Estimates for ideal, clean interfaces

R-3c AlF3(11-20) on Pnma LaInO3(100)
functional: ML-predicted r²SCAN+rVV10
work per unit area to separate the interface into two free surfaces: 1.43 J m⁻²

Pm-3m ErMg(110) on Pm-3m PrCd(111)
functional: ML-predicted r²SCAN+rVV10
work per unit area to separate the interface into two free surfaces: 1.83 J m⁻²

zinc monoantimonide (010)/gold(I) bromide (001) interface
functional: ML-predicted r²SCAN+rVV10
work per unit area to separate the interface into two free surfaces: 0.19 J m⁻²

Fm-3m Rb2TeCl6(111) on Pn-3m Cu2O(111)
functional: ML-predicted r²SCAN+rVV10
work per unit area to separate the interface into two free surfaces: 0.58 J m⁻²

LaCuO3(10-14)/tantalum disilicide (10-10) interface
functional: ML-predicted r²SCAN+rVV10
work per unit area to separate the interface into two free surfaces: 3.75 J m⁻²

niobium tetratelluride (100)/nickel germanide (011) interface
functional: ML-predicted r²SCAN+rVV10
work per unit area to separate the interface into two free surfaces: 0.71 J m⁻²

arsenic(0001)/neodymium monotelluride (100) interface
functional: ML-predicted r²SCAN+rVV10
work per unit area to separate the interface into two free surfaces: 0.75 J m⁻²

titanium trialuminide (001)/calcium uranate (01-12) interface
functional: ML-predicted r²SCAN+rVV10
remark: this method failed a lab check: work of separation
work per unit area to separate the interface into two free surfaces: 2.2 J m⁻²

P63/mmc Cr2AlC(0001) on Pnma NiGe(011)
functional: ML-predicted r²SCAN+rVV10
work per unit area to separate the interface into two free surfaces: 3.64 J m⁻²

A15 tungsten(100)/RbHoSe2(0001) interface
functional: ML-predicted r²SCAN+rVV10
remark: this method failed a lab check: work of separation
work per unit area to separate the interface into two free surfaces: 0.39 J m⁻²

TiPtSn(110)/magnesium hydride (100) interface
functional: ML-predicted r²SCAN+rVV10
work per unit area to separate the interface into two free surfaces: 1.71 J m⁻²

aluminum(111) in contact with Ga-terminated 211 MAX-structured Ti2GaC(0001)
functional: ML-predicted r²SCAN+rVV10
remark: this method has passed no lab check, and failed one on pairs that react
reversible work per unit area to separate the interface into two free surfaces: 2.12 J m⁻²

titanium silicon carbide (10-12)/tungsten diphosphide (010) interface
functional: ML-predicted r²SCAN+rVV10
work per unit area to separate the interface into two free surfaces: 2.09 J m⁻²

sodium chloride (110)/titanium dioxide (112) [I41/amd] interface
functional: ML-predicted r²SCAN+rVV10
work per unit area to separate the interface into two free surfaces: 0.32 J m⁻²

ScPd3(100)/silicon(111) interface
functional: ML-predicted r²SCAN+rVV10
remark: this method failed a lab check: work of separation
work per unit area to separate the interface into two free surfaces: 3.41 J m⁻²

P-6m2 TaN(11-20) on F-43m GaSb(111)B
functional: ML-predicted r²SCAN+rVV10
remark: this method failed a lab check: work of separation
work per unit area to separate the interface into two free surfaces: 2.17 J m⁻²

germanium selenide (001)/neodymium aluminate (01-12) interface
functional: ML-predicted r²SCAN+rVV10
work per unit area to separate the interface into two free surfaces: 0.96 J m⁻²

YZn(111)/scandium diboride (10-11) interface
functional: ML-predicted r²SCAN+rVV10
work per unit area to separate the interface into two free surfaces: 2.86 J m⁻²

chromium monoboride (010)/Nb2B3(010) interface
functional: ML-predicted r²SCAN+rVV10
work per unit area to separate the interface into two free surfaces: 4.55 J m⁻²

Sm2O2Te(103)/InGaAs2(100) [zincblende (110)] interface
functional: ML-predicted r²SCAN+rVV10
work per unit area to separate the interface into two free surfaces: 0.68 J m⁻²

tetragonal molybdenum dioxide (100)/Cr5B3(101) interface
functional: ML-predicted r²SCAN+rVV10
work per unit area to separate the interface into two free surfaces: 3.17 J m⁻²

strontium(111) in contact with MnP-structured platinum silicide (210)
functional: ML-predicted r²SCAN+rVV10
remark: this method has passed no lab check, and failed one on pairs that react
reversible work per unit area to separate the interface into two free surfaces: 2.27 J m⁻²

vanadium aluminum carbide (0001)/TlAgTe(001) interface
functional: ML-predicted r²SCAN+rVV10
remark: this method failed a lab check: work of separation
work per unit area to separate the interface into two free surfaces: 2.28 J m⁻²

niobium diantimonide (001)/silver(III) oxide (010) interface
functional: ML-predicted r²SCAN+rVV10
remark: this method failed a lab check: work of separation
work per unit area to separate the interface into two free surfaces: 7.67 J m⁻²